Estimated by a model fitted to DFT

## HfZrO4 [Pc], substitutional O on the Zr sublattice paired with Y at a Zr site, an ordered alloy
surrogate HSE06 results
remark: shallow levels aren't counted
ε(-3/-4) referenced to the valence band edge: 4.31 eV

## 3C-SiC, complex of N in place of one C atom and Ti at a C site
surrogate HSE06 results
remark: shallow levels aren't counted
E(+3/+2) − E_VBM: 0.1 eV

## ferroelectric orthorhombic hafnium oxide, Lu-for-Hf substitution next to an interstitial vanadium atom
estimated HSE results
remark: shallow levels aren't counted
(+/0) CTL above the VBM: 3.47 eV

## wurtzite AlN [P63mc], complex of Zn substituting for Al and substitutional C on the Al site at nearest-neighbour separation
ML-predicted HSE06 results
remark: shallow levels aren't counted
thermodynamic +1/0 level above the valence band: 0.97 eV

## wurtzite GaN, one O atom in place of a host N atom adjacent to the Br-on-N substitution
ML-estimated HSE06 results
remark: shallow levels aren't counted
transition level above valence band (+3/+1): 2.41 eV

## tetragonal SrTiO3 [I4/mcm], Na at an interstitial site as a nearest neighbour of the Fe_Ti substitutional defect
ML-predicted HSE06 results
remark: shallow levels aren't counted
transition level above valence band (+3/+2): 0.35 eV

## α-Al2O3 [R-3c], single I atom replacing O with a single Zr atom replacing Al as its nearest neighbour
ML-HSE06 results
remark: shallow levels aren't counted
energy of the +1/0 transition above the valence band top: 6.35 eV

## bixbyite Y2O3, single Cl interstitial directly beside one Zn atom in place of a host Y atom
ML-HSE06 results
remark: shallow levels aren't counted
(0/-1) level measured from the valence band maximum: 2.44 eV